Machine-learning estimates, not calculations

Cu2O(111)/InSe(0001) [P6_3/mmc]
functional: ML-estimated r2SCAN+rVV10
separation work: 0.61 J m⁻²

LiGa(110)/Ti3AlC(100)
functional: ML-estimated r2SCAN+rVV10
separation work: 2.13 J m⁻²